Machine-learning estimates for possibly hypothetical materials

[ML-r2SCAN+rVV10 with HSE06 band edges] Fm-3m PrN(100) on F-43m GaAs(100) (remark: 4f levels left out): VBM of PrN relative to GaAs = -0.74 eV
[ML-r2SCAN+rVV10 with HSE06 band edges] manganese(II) fluoride (100)/Ba2ZrO4(001) junction: VBM of MnF2 relative to Ba2ZrO4 = -0.52 eV